ML estimates for materials that may not exist:

Task: estimate the ML-r²SCAN+rVV10 with HSE06 band edges result for Fm-3m CsF(100) on Fd-3m ZnCr2O4(100).
Answer: conduction offset (film less substrate) 1.39 eV